Estimates, from a fitted model

For each compound: ML-estimated volume per atom [Å³]; ML-estimated bulk modulus K [GPa]; ML-estimated formation enthalpy [eV per atom]; ML-estimated linear thermal expansion coefficient [ppm/K]; ML-estimated thermal conductivity [W/(m K)]
La2FeS4 [Fd-3m, cubic] 22.7 73 -1.93 12 1.31
Rb2CdH4Se2O10 13.98 25.8 -1.26 23 1.05
CsAgS6 26.5 14.8 -0.37 26 0.69
Sm2CdH2SO8 11.90 92 -2.38 11 1.44
BaH7C3Br2NO2 13.33 16.3 -0.84 28 0.93
SrRbGa2Be2O6F 12.81 85 -2.76 11 2.23
Na10Ga2CoNiGe5 22.8 32.6 -0.22 27 1.23
AgC4Cs2F6H6Sb 15.42 13.5 -1.15 29 0.72
YMoN3 13.83 95 -0.99 8 7.7
GdAlPt 19.76 114 -1.12 12 13.1
BLaO6W 12.61 114 -2.87 6.7 3.43
CsH2SeNO3 15.96 17.1 -0.97 33 0.80
Ba4AlN3O 21.5 59 -1.40 14 1.05
BaZnNi 24.8 33.2 -0.19 19 11.9
Si0.03Ir2Pt0.97 14.38 336 0.05 6.9 75
La4Mg6Mo9O36 14.11 75 -2.64 8 2.73
SrZnCO3F2 11.71 70 -2.59 17 1.78
SmGeRh 19.32 111 -0.97 12 8.8
GdTaGeO6 12.29 164 -3.00 5.7 3.51
Tl3Ag0.3Cu0.7I5 36.4 15.9 -0.53 29 0.290
EuMgCo [Pnma, orthorhombic] 23.4 37.2 -0.09 19 6.9
Si2CuSn2 20.1 82 0.03 14 40.9
LiEuYS3 22.2 52 -2.23 14 1.87
Cd7As4H2Se2O22 13.35 71 -1.37 12 1.53
KAl3H2O5F2 [P21/c] 10.51 66 -2.91 13 3.26
BaI2O8 [Pbca] 15.80 37.8 -0.90 22 1.58
GdSi2B2 13.88 125 -0.52 8 32.9
AgSr2AlS4 23.3 54 -1.68 13 0.96
CuH2Cl2O 14.38 21.8 -0.89 21 1.97
Ga3InO 18.89 58 -0.55 17 16.0
As2H12C6Br2O7 11.62 12.0 -0.50 28 1.36
TeTaCl3 [P21/c] 27.3 18.7 -1.19 23 1.02